Approximate values: calculated results with some random noise added.

The approximate HSE06 data give the pair binding energy (neutral defects, energy cost of separating the pair) for an O vacancy defect complexed with substitutional Ca on the Zr site in baddeleyite (zirconium oxide) (remark: the host may rearrange around Ca_Zr(0)) as about 6.45 eV.
The approximate r²SCAN+rVV10 with HSE06 band edges functional places the Φ_Bn for a Na(110)/TiO2-ended SrTiO3(001) stack at about -0.35 eV.
For the Σ5(210) Ir tilt boundary decorated with Cl at the open substitutional site, the energy of segregation per defect expected from approximate r²SCAN (Ansatz, on a learned potential's structure, mesh ang: 24) is -2.4 eV.
According to approximate HSE06, the metastable (+2/+1) thermodynamic transition level below the conduction band edge for a P vacancy defect complexed with substitutional Sn on the In site in cubic indium(III) phosphide (No. 216) equals about 0.39 eV.
Turning to ML PtS2 contacted by Rh(111), the approximate r²SCAN+rVV10 unrelaxed W_sep amounts to 1.79 J/m².
Approximate HSE06 metastable (0/-1) thermodynamic transition level below the conduction band edge for Ti on Hf's site next to interstitial H in HfZrO4 (Pc, an ordered alloy): about 0.94 eV.
With exchange and correlation described by approximate r²SCAN (VASP, unrelaxed, k points: 4), the E_seg relative to the bulk for the phosphorus impurity replacing the silicon atom at site 1 (surrounded by 4 Si) in atomic layer 4 of sample 3 of an amorphous Ni0.50(Si,Ge)0.50 contact to Si0.5Ge0.5 is -0.45 eV.
